CaCu2Bi2 [#129] / ML-r²SCAN+rVV10 / interband ε2 at 3 eV: 17.2
ZnMo [#74] / ML-r²SCAN / interband ε2 at 3 eV: 24.6
AlCoSiIr2Rh2 [#131] / ML-r²SCAN / interband ε2 at 3 eV: 16.9
Zr3Co2PdAl3 [#189] / ML-r²SCAN / interband ε2 at 3 eV: 16.6
Na9Ga2Sb6Pd18Pt [P4/mmm] / ML-r²SCAN / interband ε2 at 3 eV: 8.0
La2Rh6P [#225] / ML-r²SCAN / interband ε2 at 3 eV: 15.2
BaAgCuGe2 [#119] / ML-r²SCAN / interband ε2 at 3 eV: 11.1
Mg5Ag4Ga4 [#87] / ML-r²SCAN / interband ε2 at 3 eV: 7.73